Surrogate-model predictions

formula; space group; system; theory; remark; result
wurtzite GaN; P6_3mc, #186; Li–Mn complex (Li_i–Mn_i); ML-estimated hybrid DFT (HSE06); -; Eb (isolated defects minus complex) for neutral defects 0.29 eV
4H-SiC; P6_3mc, #186; Fe–vacancy pair moving on the Si sublattice, q = -1; estimated hybrid DFT (HSE06); -; migration barrier 3.78 eV
baddeleyite-type HfO2; -; Mn–Ta complex (MnHf–TaHf); surrogate hybrid DFT (HSE06); -; Eb (isolated defects minus complex) for Fermi level at the host's own trapped hole's level -0.31 eV
zircon-type HfSiO4; -; As–Y complex (AsO–YHf); ML-predicted hybrid DFT (HSE06); shallow levels aren't counted; (2-/-) level relative to the valence band maximum 3.55 eV
diamond-cubic Ge; Fd-3m, #227; Co–vacancy pair moving on the Ge sublattice, q = +2; ML-predicted hybrid DFT (HSE06); -; migration barrier 1.04 eV
periclase (MgO); -; Fe–Hf complex (FeMg–HfMg); ML-predicted hybrid DFT (HSE06); shallow levels aren't counted; (0/+) level relative to the valence band maximum 5.55 eV
monoclinic ZrO2; P2_1/c, #14; Ga–Ge complex (GaO–GeZr); estimated hybrid DFT (HSE06); shallow levels aren't counted; (3-/2-) level relative to the valence band maximum 4.29 eV
quartz (SiO2); P3_221, #154; Nb–Cu complex (Nb_Si–Cu_i); surrogate hybrid DFT (HSE06); -; Eb (isolated defects minus complex) for Nb_Si^0 + Cu_i^- → (Nb_Si-Cu_i)^- 1.42 eV
α-SnO; P4/nmm, #129; P–Zn complex (PO–ZnSn); estimated hybrid DFT (HSE06); -; Eb (isolated defects minus complex) for P_O^- + Zn_Sn^0 + 2 h⁺ → (P_O-Zn_Sn)^+ 0.9 eV
h-BN; P6_3/mmc, #194; Sn–Ta complex (SnB–TaB); ML-hybrid DFT (HSE06); -; Eb (isolated defects minus complex) for Sn_B^- + Ta_B^- → (Sn_B-Ta_B)^2- 0.89 eV
β-Si3N4; -; I–O complex (I_N–O_i); ML-predicted hybrid DFT (HSE06); -; Eb (isolated defects minus complex) for I_N^2+ + O_i^2- → (I_N-O_i)^0 3.51 eV
zincblende ZnS; F-43m, #216; N–vacancy pair moving on the S sublattice, q = -1; ML-estimated DFT (r2SCAN); -; migration barrier 2.61 eV
bixbyite In2O3; Ia-3, #206; Zn–Ni complex (Zn_In–Ni_i); surrogate hybrid DFT (HSE06); -; Eb (isolated defects minus complex) for Zn_In^- + Ni_i^+ → (Zn_In-Ni_i)^0 1.01 eV
diamond cubic Si; Fd-3m, #227; Be–C complex (Be_i–C_i); estimated hybrid DFT (HSE06); -; Eb (isolated defects minus complex) for EF at midgap 2.11 eV
corundum (Al2O3); -; Cl–Mn complex (Cl_O–Mn_i); surrogate hybrid DFT (HSE06); shallow levels aren't counted; (4+/5+) level relative to the valence band maximum 0.37 eV
wurtzite AlN; P6_3mc, #186; vacancy–Cl complex (Va_N–Cl_i); estimated hybrid DFT (HSE06); shallow levels aren't counted; (0/+) level relative to the valence band maximum 2.9 eV
hexagonal La2O3; P-3m1; C on La's site next to W on La's site; ML-predicted hybrid DFT (HSE06); -; Eb (isolated defects minus complex) for EF at the CBM -0.13 eV
HfZrO4; Pc; C on O's site next to interstitial Cu, an ordered alloy; surrogate hybrid DFT (HSE06); shallow levels aren't counted; (3+/5+) level relative to the valence band maximum 2.67 eV
β-Ga2O3; C2/m, #12; Mn–vacancy pair moving on the Ga sublattice, q = -4; ML-predicted DFT (r2SCAN); -; migration barrier 2 eV
bulk 2H-MoS2; P6_3/mmc, #194; Ru interstitial migration, q = +2; estimated DFT (r2SCAN); -; migration barrier 1.44 eV
C; Fd-3m, #227; Au–Co complex (Au_C–Co_i); ML-hybrid DFT (HSE06); -; Eb (isolated defects minus complex) for Au_C^2- + Co_i^0 → (Au_C-Co_i)^2- 4.03 eV
2H-WSe2; -; Cr–H complex (Cr_i–H_i); estimated hybrid DFT (HSE06); -; Eb (isolated defects minus complex) for Cr_i^0 + H_i^0 → (Cr_i-H_i)^0 0.82 eV
wurtzite ZnO; -; C–Te complex (CO–TeO); ML-predicted hybrid DFT (HSE06); -; Eb (isolated defects minus complex) for C_O^0 + Te_O^0 → (C_O-Te_O)^0 0.75 eV
cubic Y2O3; Ia-3; Hf on Y's site next to interstitial Cu; ML-hybrid DFT (HSE06); -; Eb (isolated defects minus complex) for Hf_Y^+ + Cu_i^2+ → (Hf_Y-Cu_i)^3+ -0.33 eV